Machine-learning estimates, not calculations

Compound	Theory	Remark	Result
marcasite-type NiSb$_2$(101)/orthorhombic NbB(010) stack	estimated r2SCAN+rVV10	-	interface separation energy 3 J/m2
cubic Ca(111)/rhombohedral RbLuS$_2$(0001) stack	estimated r2SCAN+rVV10	this method failed a lab check: work of separation	interface separation energy 0.17 J/m2
fcc Pt(111)/monoclinic NdCuS$_2$(001) stack	estimated r2SCAN+rVV10	this method failed a lab check: work of separation	interface separation energy 1.93 J/m2
TiSi$_2$(111) (Fddd)/tetragonal Zr$_2$Si(001) stack	estimated r2SCAN+rVV10	-	interface separation energy 3.68 J/m2
cubic SnTe(100)/orthorhombic P(010) stack	estimated r2SCAN+rVV10	-	interface separation energy 0.39 J/m2
cubic YbHg(110)/α-MoGe$_2$(001) stack	estimated r2SCAN+rVV10	-	interface separation energy 2.39 J/m2
tetragonal FePt(001)/antiperovskite Ti$_3$AlN(110) stack	estimated r2SCAN+rVV10	-	interface separation energy 5.04 J/m2
C2/m Ni3Sn4(20-1) on Pm-3m ScPt3(100)	estimated r2SCAN+rVV10	-	interface separation energy 3.13 J/m2
hcp Os(0001)/hexagonal Tm(0001) stack	estimated r2SCAN+rVV10	-	interface separation energy 4.39 J/m2
orthorhombic YGe(111)/tetragonal TiAl$_3$(101) stack	estimated r2SCAN+rVV10	-	interface separation energy 2.31 J/m2
Cmce CoGe2(110) on P-3m1 CaZn2As2(10-11)	estimated r2SCAN+rVV10	this method failed a lab check: work of separation	interface separation energy 1.19 J/m2
Ag(001) in contact with SiO$_2$(100) (rutile structure)	estimated r2SCAN+rVV10	this method failed a lab check: a work of adhesion's change between two substrates	work of interfacial separation per unit area 0.47 J/m2